Estimated by a model fitted to DFT

Task: estimate the ML-HSE06 result for interstitial Cu next to interstitial Zr in monoclinic ZrO2 (P21/c).
Answer: binding energy E$_b$ for n-type limit, E$_F$ = E$_c$ (energy released on pairing) 0.84 eV

Q: What does ML-predicted HSE06 give for a defect pair of a substitutional C impurity at the Al site and a substitutional As impurity at the O site (CAl–AsO) in sapphire (Al$_2$O$_3$)?
A: The binding energy E$_b$ for $\mathrm{As_{O}}^{1-}$ + $\mathrm{C_{Al}}^{2-}$ → ($\mathrm{As_{O}}$–$\mathrm{C_{Al}}$)$^{3-}$ (energy released on pairing) is 2.19 eV.

Task: estimate the estimated HSE06 result for a defect pair of an interstitial Ni atom and a substitutional C impurity at the N site ($\mathrm{Ni_{i}}$–$\mathrm{C_{N}}$) in hexagonal GaN.
Answer: binding energy E$_b$ for $\mathrm{C_{N}}^{1-}$ + $\mathrm{Ni_{i}}^{0}$ → ($\mathrm{C_{N}}$–$\mathrm{Ni_{i}}$)$^{1-}$ (energy released on pairing) 0.38 eV

Q: What does ML-HSE06 give for a defect pair of an interstitial vanadium atom and a substitutional Au impurity at the Si site in 4H-SiC?
A: The binding energy E$_b$ for $\mathrm{Au_{Si}}^{2-}$ + $\mathrm{vanadium_{i}}^{0}$ → ($\mathrm{Au_{Si}}$–$\mathrm{vanadium_{i}}$)$^{2-}$ (energy released on pairing) is 2.46 eV.

Task: estimate the ML-HSE06 result for a defect pair of an interstitial Li atom and substitutional Sb ($\mathrm{Li_{i}}$–$\mathrm{Sb_{Ge}}$) in diamond-cubic Ge.
Answer: binding energy E$_b$ for p-type limit, E$_F$ = E$_v$ (energy released on pairing) -0.3 eV

Q: What does ML-predicted HSE06 give for a defect pair of a substitutional Ti impurity at the In site and a substitutional Fe impurity at the In site (TiIn–FeIn) in bixbyite In$_2$O$_3$ (Ia$\bar{3}$)?
A: The binding energy E$_b$ for $\mathrm{Fe_{In}}^{1-}$ + $\mathrm{Ti_{In}}^{1+}$ → ($\mathrm{Fe_{In}}$–$\mathrm{Ti_{In}}$)$^{0}$ (energy released on pairing) is 0.47 eV.

Task: estimate the ML-estimated HSE06 result for a defect pair of an interstitial Li atom and a substitutional Ca impurity at the Al site ($\mathrm{Li_{i}}$–$\mathrm{Ca_{Al}}$) in wurtzite AlN.
Answer: binding energy E$_b$ for $\mathrm{Ca_{Al}}^{1+}$ + $\mathrm{Li_{i}}^{1+}$ → ($\mathrm{Ca_{Al}}$–$\mathrm{Li_{i}}$)$^{2+}$ (energy released on pairing) 0.03 eV

Q: What does surrogate HSE06 give for a defect pair of an interstitial K atom and a substitutional Li impurity at the Ga site ($\mathrm{K_{i}}$–$\mathrm{Li_{Ga}}$) in monoclinic Ga$_2$O$_3$?
A: The binding energy E$_b$ for Fermi level at the host's own trapped hole's level (energy released on pairing) is 0.46 eV.

Q: What does surrogate HSE06 give for a defect pair of an interstitial F atom and a substitutional Se impurity at the O site ($\mathrm{F_{i}}$–$\mathrm{Se_{O}}$) in baddeleyite-type HfO$_2$?
A: The binding energy E$_b$ for n-type limit, E$_F$ = E$_c$ (energy released on pairing) is 0.47 eV.

Q: What does ML-estimated HSE06 give for a defect pair of an interstitial H atom and an interstitial F atom ($\mathrm{H_{i}}$–$\mathrm{F_{i}}$) in Si-I?
A: The binding energy E$_b$ for neutral defects (energy released on pairing) is 2.07 eV.

Task: estimate the ML-predicted HSE06 result for Al on Hf's site next to Sr on Hf's site in HfZrO4 (Pc) (an ordered alloy).
Answer: binding energy E$_b$ for $\mathrm{Al_{Hf}}^{1-}$ + $\mathrm{Sr_{Hf}}^{2-}$ → ($\mathrm{Al_{Hf}}$–$\mathrm{Sr_{Hf}}$)$^{3-}$ (energy released on pairing) 0.09 eV

Q: What does ML-estimated HSE06 give for Fe on Ga's site next to interstitial vanadium (V, which isn't a vacancy) in zinc-blende GaAs (F-43m)?
A: The binding energy E$_b$ for neutral defects (energy released on pairing) is 1.42 eV.

Q: What does estimated HSE06 give for a defect pair of an interstitial Li atom and an interstitial Li atom ($\mathrm{Li_{i}}$–$\mathrm{Li_{i}}$) in alpha-quartz SiO$_2$?
A: The binding energy E$_b$ for p-type limit, E$_F$ = E$_v$ (energy released on pairing) is -1.17 eV.

Q: What does ML-estimated HSE06 give for a defect pair of an interstitial N atom and substitutional O ($\mathrm{N_{i}}$–$\mathrm{O_{C}}$) in diamond (C)?
A: The binding energy E$_b$ for $\mathrm{O_{C}}^{1+}$ + $\mathrm{N_{i}}^{0}$ → ($\mathrm{O_{C}}$–$\mathrm{N_{i}}$)$^{1+}$ (energy released on pairing) is 4.14 eV.

Task: estimate the estimated HSE06 result for a defect pair of an interstitial O atom and a substitutional Be impurity at the Si site ($\mathrm{O_{i}}$–$\mathrm{Be_{Si}}$) in β-Si$_3$N$_4$ (P6$_3$/m).
Answer: binding energy E$_b$ for n-type limit, E$_F$ = E$_c$ (energy released on pairing) -1.53 eV